# A fitted model's guesses for materials that may not exist (not simulated directly)

ML-DD-r2SCANH with spin-orbit coupling run on Na₈Ga₇BO₁₆ [#12] finished: predicted E_gap = 6.43 eV
ML-r2SCAN+rVV10 run on MgZnBeS₃ [#8] finished: ΔEf = -1.27 eV/atom
ML-r2SCAN meta-GGA run on H₁₉C₁₈ [#10], (001) slab finished: surface formation energy = 0.04 J m-2
ML-HSE06 hybrid DFT run on amorphous Si61Bi39 oxynitride with 23% N (remark: a learned potential made the glass) finished: predicted bandgap energy with band tails included = 3.25 eV
ML-r2SCAN+rVV10 run on Zn₃SeS₂ [#9] (remark: without LO-TO splitting) finished: highest phonon wavenumber at q = 0 (without LO–TO splitting) = 318 cm^-1
ML-r2SCAN meta-GGA run on NiHf on amorphous Al2O3 (remark: a learned potential made the glass; this method failed a lab check) finished: eWF = 3.74 eV
ML-r2SCAN meta-GGA run on amorphous Si70In26B4 oxide (remark: a learned potential made the glass) finished: DC dielectric constant = 6.11
ML-r2SCAN meta-GGA run on amorphous SiO₂/HfO₂ stack with an oxide layer whose cations are 75% boron and 25% yttrium (remark: a learned potential made the glass; this method failed a lab check; the HfO2 is largely crystalline) finished: ΔVt = -0.229 V
ML-r2SCAN+U, with HSE06's ε∞ run on Na₂V₃O₈ [#190] finished: total (electronic + ionic) dielectric constant = 12.6
ML-r2SCAN+rVV10 run on SiP2 [Pbam] finished: predicted E_gap = 1.48 eV
ML-r2SCAN+rVV10 run on Bi₂Te₂S(0001) with an AgScO₂(0001) overlayer (remark: this method failed a lab check) finished: interfacial work of separation = 0.93 J m-2
ML-r2SCAN meta-GGA run on Sc₂CuAuGa₄ [#38] finished: ΔEf = -0.58 eV/atom
ML-r2SCAN meta-GGA run on amorphous SiO2/HfO2 with an oxide layer of 75% Tc and 25% Ge (remark: a learned potential made the glass; this method failed a lab check; the HfO2 is largely crystalline) finished: ΔVt = -0.160 V
ML-HSE06 on a learned potential's paths run on calcium monoaluminate [#4], migration of the Ca interstitial, ion charge: 2, path: the easiest finished: migration energy barrier = 1.13 eV
ML-r2SCAN meta-GGA run on Te in Ni at 450 K finished: grain-boundary segregation free energy ΔG_seg = -0.94 eV
ML-r2SCAN meta-GGA run on RbSnGeSiP₃ [#87] finished: K0 = 19.3 GPa